Values estimated by a neural network for materials that may not exist (not simulated directly).

| Crystal | Symmetry | System | Functional | Remark | Result |
|---|---|---|---|---|---|
| HfZr2S8 | C2/m | - | ML-r2SCAN+rVV10 | - | mean electron mass 0.72 electron masses |
| Mg₃O₄Ti | P-3m1 | - | ML-r2SCAN+U | without LO-TO splitting | top optical phonon 633 cm⁻¹ |
| Cr₂H₉Na₃ | P-3m1 | - | ML-DFT (r2SCAN) | - | mean lattice thermal conductivity with one isotope of each element at 300 K by the Boltzmann equation in r2SCAN 4.4 W/(m K) |
| CsSbTeSe | R3m | (11-20) surface, from the bulk band edges | ML-r2SCAN+rVV10 | - | ionization potential 4.05 eV |
| (114) CaO₈V₂Zr surface | I-4m2 | - | ML-DFT (PBEsol) | - | ionization potential 7.24 eV |
| Nb₅Sb₄/diamond(001) stack | - | - | ML-r2SCAN with HSE06 band edges | this method failed a lab check | electron barrier 4.06 eV |
| Fm-3m MgSe(100) on Fm-3m K2SnCl6(100) | - | - | ML-r2SCAN+rVV10 | this method failed a lab check | work of separation 0.20 J/m² |
| Yb₃Si₅/H-terminated diamond(001) stack | - | - | ML-DFT (r2SCAN) | - | interface energy 1.65 J/m² |